Estimated by a model fitted to DFT

crystal, case, method, binding energy evaluated at mid-gap [eV]
θ-Al2O3, complex of Sn occupying one Al site and I occupying one O site at nearest-neighbour separation, ML-HSE06, -0.5